Estimates only: a machine-learned model predicted what each named method would give, and no value below is a calculation or measurement. Some random noise has been added.

With the ML-estimated r2SCAN functional, the segregation energy for the S_Ge substitutional defect placed at the Ni3Si-on-Ge(111) interface (remark: an idealized interface) works out to about -3.1 eV.
Evaluating the defect binding energy (pair and separate parts all uncharged, positive means bound) for the nearest-neighbour pair of a substitutional Na atom and Pd occupying one Ge site in Ge (Fd-3m) with ML-estimated HSE06 gives 1.7 eV.
Evaluating the pair stabilization energy (energy saved by combining two neutral defects into a neutral complex) for the nearest-neighbour configuration of one Ca atom in place of a host Zr atom and the V_O defect in ZrSiO4 (I41/amd) with ML-estimated HSE06 gives about 6.6 eV.
For interstitial Co bound to the vacancy-dopant cluster Sb4V in silicon (remark: all defects neutral), the interstitial trapping energy expected from ML-estimated HSE06 is 1.6 eV.
Turning to the Ta_i defect in the first coordination shell of a single H interstitial in 4H-SiC, the ML-estimated HSE06 complex binding energy (sum of the two neutral formation energies minus that of the neutral pair) amounts to about 2.19 eV.
Checked the ML-estimated HSE06 binding energy for substitutional Mo on the Zn site directly beside C occupying one Zn site in zinc-blende ZnS (remark: all defects neutral) and got about 1.53 eV.
Applied to the La(111)/CrB-type TaB(111) interface after the addition of 4.9 atoms of N per square nanometre (remark: not checked against measurements), ML-estimated r2SCAN gives the separation energy per unit area (after relaxation, impurity kept on the side that minimizes the energy) as 2.4 J/m2.
[ML-estimated HSE06] The binding energy (cost of moving the two defects far apart, all species neutral) for a single Br atom replacing Ge and the Al interstitial on neighbouring sites in SiGe is about 3.2 eV.
For a complex of Re on the Si sublattice and interstitial Ag at nearest-neighbour separation in Si (Fd-3m) (remark: all defects neutral), the defect-defect binding energy at the ML-estimated HSE06 level of theory is 3.0 eV.
For a vacancy decorated with one S and two P on adjacent substitutional sites in silicon, the total binding energy (neutral cluster relative to all its separate neutral parts, positive if bound) expected from ML-estimated HSE06 is about 6.3 eV.
With ML-estimated HSE06, the interstitial binding energy (relative to the existing neutral cluster and a distant neutral interstitial, positive if bound) for B at an interstitial site trapped by a vacancy decorated with three Mg on adjacent substitutional sites in germanium is 2.2 eV.
At the ML-estimated r2SCAN level, the best-site segregation energy for an interface between Ru (hcp) and Ge(001) containing the Nb_i defect (remark: an idealized interface) is about -2.5 eV.
The value we adopt for the ML-estimated r2SCAN bulk-to-interface transfer energy (dopant energy at the best interface site minus that in the semiconductor) of substitutional B on the Si site at the WC/Si(001) interface (remark: an idealized interface) is -1.54 eV.
